Properties predicted by machine learning for real and hypothetical materials (not first-principles results):

Within ML-r2SCAN, the (201) surface of Ba3Zn2In [P4/mmm] is found to have a surface energy of 0.5 J/m2.
Within ML-DD-RSH-CAM with spin-orbit coupling, NbBiS [Pca21] is found to have a predicted band gap of 0.2 eV.
Within ML-r²SCAN, quasi-harmonic to first order, Zr2Si [I4/mcm] is found to have a mean linear thermal expansion at 300 K by r2SCAN of 7 10⁻⁶/K.
Within ML-r2SCAN, Mn6SnO8 [Fm-3m] is found to have a bulk modulus of 141 GPa.
Within ML-r²SCAN+rVV10 with HSE06 band edges, Zn(0001) on GaN(10−10) (wurtzite structure) is found to have an electron barrier of 1.2 eV.
Within ML-r²SCAN+rVV10 with HSE06 band edges, Imm2 Cu2SnTe3(010) on Fm-3m CaF2(111) (remark: this method failed a lab check) is found to have an electron barrier of 4.1 eV.
P vacancy in LiGe2P3 [Cmc21] was studied in ML-HSE06 (remark: further charges may be stable), where its transition level above valence band (0/-1) equals 0.8 eV.
Within ML-HSE06, a-As19Se59Si22 (remark: a learned potential made the glass) is found to have a predicted gap without tail states of 2.6 eV.